Machine-learning estimates, not calculations

Calculations on the Cd (0001)/sinoite-type Si2N2O (110) interface with ML-predicted r2SCAN+rVV10 (remark: this method failed its lab check) yield a work of separation of 0.91 J m⁻².
Calculations on the LaZn5 (10-10)/MnIr (110) interface with ML-predicted r2SCAN+rVV10 yield a work of separation of 3.56 J m⁻².
With ML-predicted r2SCAN+rVV10, we obtain for the SrCaSi (100)/TcP3 (100) interface a work of separation of 1.44 J m⁻².
With ML-predicted r2SCAN+rVV10, we obtain for the Ti2AlC (0001)/RuB2 (100) interface a work of separation of 4.85 J m⁻².
With ML-predicted r2SCAN+rVV10, we obtain for Im-3m Ta(110) on P41212 SiO2(101) (remark: this method failed a lab check: work of separation) a work of separation of 2.7 J m⁻².
With ML-predicted r2SCAN+rVV10, we obtain for the Sr4As2O (001)/BeS (100) interface a work of separation of 1.88 J m⁻².
Calculations on the CsAgO (100)/MgRh2O4 (111) interface with ML-predicted r2SCAN+rVV10 yield a work of separation of 1.25 J m⁻².
With ML-predicted r2SCAN+rVV10, we obtain for the Cs (100)/ScVO4 (110) interface (remark: this method failed a lab check: work of separation) a work of separation of 0.86 J m⁻².